Rough figures, taken from calculations and perturbed at random

## Au, Si substituting Au and migrating via a Au vacancy, fcc
approximate r2SCAN results
energy barrier for diffusion (excluding formation) (in all three dimensions): 0.1 eV

## Sc2O3 (Ia-3), He migration by the interstitial mechanism, bixbyite, charge 0
approximate r2SCAN results
long-range migration barrier (in all three dimensions): 1.08 eV

## SiC (F-43m), Ge_Si–V_Si complex in charge state -1, 3C, unpaired electrons: 3
approximate r2SCAN results
remark: If the spin changes on the way, to 1 unpaired electrons, the barrier in r2SCAN could be as low as 3.52 eV; If the spin changes on the way, to 1 unpaired electrons, the barrier in HSE06 could be as low as 3.47 eV
migration barrier (in all three dimensions): 4.15 eV

## TiO2 (I41/amd), Cl on interstitial sites in charge state +1, anatase
approximate r2SCAN results
migration barrier (within the (0 0 1) plane): 1.01 eV

## garnet Y3Al5O12, +3 state of La_int
approximate r2SCAN results
remark: r2SCAN's barrier changed by -0.34 eV from the smaller supercell to the larger, so it may not be converged in the cell's size; In r2SCAN a form with the displaced host atom further from the guest, or the host further rearranged, lies up to 0.4 eV below the lowest compact form
energy barrier for diffusion (excluding formation) (in all three dimensions): 1.82 eV

## HfO2, Al_Hf with a neighbouring V_Hf in the -5 charge state, polar orthorhombic
approximate HSE06 results
remark: The guest and the vacancy have formal charges of one sign, so they may repel, and be kept together only by the definition
migration energy (along [0 0 1]): 1.99 eV

## LaAlO3 (R-3c), Cl migration by the interstitial mechanism, rhombohedral, charge +1
approximate HSE06 results
migration barrier (in all three dimensions): 2.03 eV

## GeO2 (P42/mnm), Ca_int with charge +2, rutile
approximate HSE06 results
diffusion barrier (along [0 0 1]): 0.26 eV

## BeO (P63mc), Br migration by the interstitial mechanism, wurtzite, charge +1
approximate r2SCAN results
activation energy for migration (within the (0 0 1) plane): 2.14 eV

## GaN (P63mc), 0 state of interstitially diffusing Ar, wurtzite
approximate r2SCAN results
long-range migration barrier (within the (0 0 1) plane): 1.12 eV

## orthorhombic YF3, mobile interstitial B with charge -1, unpaired electrons: 2
approximate r2SCAN results
remark: In HSE06 the form with 0 unpaired electrons is 0.13 eV lower, and its own barrier is 1.29 eV
hopping barrier for long-range diffusion (within the (1 0 0) plane): 1.53 eV

## MoS2 (P63/mmc), He(i) carrying total charge 0, bulk 2H
approximate r2SCAN results
diffusion barrier (within the (0 0 1) plane): 1.27 eV